compound & space group & case & theory & ionization potential (IP) [eV] \\
\hline
Ta2Ca3S8(110) slab & Pbam & from the bulk band edges & ML-HSE06 & 5.61 \\
beta-zinc molybdate(110) slab & - & from the bulk band edges & ML-r²SCAN & 8.41 \\
SnSiO4(111) slab & Cmmm & from the bulk band edges & ML-HSE06 & 8.48 \\
silica(11-20) slab & R3c & from the bulk band edges & ML-HSE06 & 10.84 \\
Mg5SiAs2(0001) slab & R-3m & from the bulk band edges & ML-HSE06 & 3.58 \\
NbAsP2Se5O5 & P212121 & (010) surface, from the bulk band edges & ML-HSE06 & 6.62 \\
GeAlON(010) slab & Pca2_1 & from the bulk band edges & ML-r²SCAN & 5.72 \\
Sr3AlAs3(001) slab & Cmce & from the bulk band edges & ML-HSE06 & 3.69 \\
lithium hexafluorobismuthate(01-12) slab & R-3 & from the bulk band edges & ML-HSE06 & 12.06 \\
SrSiO2(OH)2(331) slab & Fdd2 & from the bulk band edges & ML-HSE06 & 7.56 \\
magnesioferrite (magnesium ferrite) & - & (110) surface plane, from the bulk band edges & ML-HSE06 & 6.82 \\
MgBeTe2(10-11) slab & R-3 & from the bulk band edges & ML-r2SCAN+rVV10 & 5.89 \\